Machine-learning estimates, not calculations

We ran ML-estimated HSE06 on mobile interstitial Te carrying total charge 0 in CaF2 in Fm-3m (fluorite-type) and found that its kinetic barrier to long-range diffusion is 0.76 eV. When Cl migration by the vacancy mechanism in MgO in Fm-3m (rock-salt, on O's site, paired with a vacancy of O, charge +3) is calculated with ML-predicted HSE06, the migration barrier is 2.39 eV. We ran estimated r2SCAN on Ni on Sc moving with a neighbouring V_Sc carrying total charge -4 in Sc2O3 (bixbyite) and found that its migration barrier is 2.1 eV. When mobile interstitial Co, q = +2 in ZrO2 (monoclinic) is calculated with surrogate r2SCAN, the migration energy is 3.08 eV. When diffusing Bi interstitials in charge state +3 in θ-Al2O3 is calculated with ML-estimated r2SCAN, the kinetic barrier to long-range diffusion is 1.57 eV. When the +2 state of the W_C–V_C complex in SiC in F-43m (3C) is calculated with estimated r2SCAN, the migration barrier is 5.3 eV. We ran ML-estimated HSE06 on I atom at an interstitial site with charge +1 in wurtzite GaN and found that its rate-limiting migration barrier is 1.29 eV. When Pd_i, q = +2 in diamond is calculated with surrogate r2SCAN, the rate-limiting migration barrier is 3.31 eV. We ran ML-predicted r2SCAN on interstitial Fe atoms carrying total charge +2 in Cu2O (cuprite) and found that its migration barrier is 0.56 eV.